Estimates from a network trained on simulations for real and hypothetical materials (not simulated directly):

crystal & method & remark & interfacial work of separation [J/m²] \\
\hline
CdTe(111)B on top of As$_2$S$_3$(010) & ML-r2SCAN+rVV10 & this method failed a lab check & 0.29 \\
SrTiO$_3$(100) on top of zinc-blende BN(110) & ML-r2SCAN+rVV10 & this method failed a lab check & 1.24 \\
CsF(100) on top of NaI(100) & ML-r2SCAN+rVV10 & this method failed a lab check & 0.28 \\
tetragonal GeO$_2$(101) on top of Ti$_2$GaN(0001) & ML-r2SCAN+rVV10 & this method failed a lab check & 5.38 \\
Pm-3m TiIr3(100) on R-3m BaGeF6(10-10), fit 4 & ML-r2SCAN+rVV10 & this method failed a lab check & 0.68 \\
TlInTe$_2$(110) on top of Hf$_3$Ge(100) & ML-r2SCAN+rVV10 & this method failed a lab check & 1.95 \\
Ag(111) on top of ZnGa$_2$S$_4$(100) & ML-r2SCAN+rVV10 & this method failed a lab check & 0.76 \\
Fm-3m Ni(100) on Pnma LaYO3(100) & ML-r2SCAN+rVV10 & this method failed a lab check & 1.85 \\
LiBr(100) on top of CrSb(0001) & ML-r2SCAN+rVV10 & this method failed a lab check & 0.71 \\
hexagonal BN(0001) on top of trigonal La$_2$O$_3$(01$\bar{1}$1) & ML-r2SCAN+rVV10 & this method failed a lab check & 0.42 \\
MgMoN$_2$(10$\bar{1}$0) on top of TiS$_2$(0001) & ML-r2SCAN+rVV10 & this method failed a lab check & 1.14 \\
Cu$_2$SiS$_3$(010) on top of AgGaS$_2$(110) & ML-r2SCAN+rVV10 & this method failed a lab check & 1.04 \\
TiAl$_3$(112) on top of YN(100) & ML-r2SCAN+rVV10 & this method failed a lab check & 1.54 \\
ZrMo$_2$O$_8$(001) on top of YPd$_3$(110) & ML-r2SCAN+rVV10 & this method failed a lab check & 1.82 \\
Fm-3m Pb(111) on I-42m Cu2WS4(001) & ML-r2SCAN+rVV10 & this method failed a lab check & 0.38 \\
NbC(100) on top of Cu(100), fit 2 & ML-r2SCAN+rVV10 & this method failed a lab check & 2.30 \\
Sr$_2$Nb$_5$O$_9$(001) on top of Cs$_2$TeCl$_6$(110) & ML-r2SCAN+rVV10 & this method failed a lab check & 0.86 \\
Fm-3m Al(111) on C2/c GdNbO4(22-1) & ML-r2SCAN+rVV10 & this method failed a lab check & 1.05 \\
Sr$_2$TiO$_4$(001) on top of CaSnF$_6$(11$\bar{2}$0) & ML-r2SCAN+rVV10 & this method failed a lab check & 0.76 \\
Fd-3m Si(111) on R-3c NdAlO3(10-14) & ML-r2SCAN+rVV10 & this method failed a lab check & 1.87 \\
I41/a HfGeO4(001) on Pnma CaSnO3(010) & ML-r2SCAN+rVV10 & this method failed a lab check & 1.90 \\
PbS(110) on top of SrTi$_2$(111) (Fddd) & ML-r2SCAN+rVV10 & this method failed a lab check & 2.11 \\
Ti$_2$Se(010) on top of K$_3$Sb(0001) & ML-r2SCAN+rVV10 & this method failed a lab check & 0.62 \\
Fm-3m LiCl(100) on P63/m Ba4Ta2O9(0001), fit 2 & ML-r2SCAN+rVV10 & this method failed a lab check & 0.28 \\
P63/mmc Co(0001) on F-43m AlP(110) & ML-r2SCAN+rVV10 & this method failed a lab check & 2.33 \\
F-43m ZnSe(111)A on P42/mnm MgF2(100) & ML-r2SCAN+rVV10 & this method failed a lab check & 0.38 \\
K$_2$S(110) on top of YOF(01$\bar{1}$2) & ML-r2SCAN+rVV10 & this method failed a lab check & 0.56 \\
ZrGe(001) on top of RuTe$_2$(111) & ML-r2SCAN+rVV10 & this method failed a lab check & 1.89 \\
hexagonal Si$_3$N$_4$(11$\bar{2}$0) on top of BaHI(001) & ML-r2SCAN+rVV10 & this method failed a lab check & 0.53 \\
PtIn$_2$(111) on top of HfS$_2$(0001) & ML-r2SCAN+rVV10 & this method failed a lab check & 0.54 \\
Fm-3m SrCl2(110) on Fm-3m NaCl(100) & ML-r2SCAN+rVV10 & this method failed a lab check & 0.34 \\
BaPd(010) on top of Sn(100) & ML-r2SCAN+rVV10 & this method failed a lab check & 1.20 \\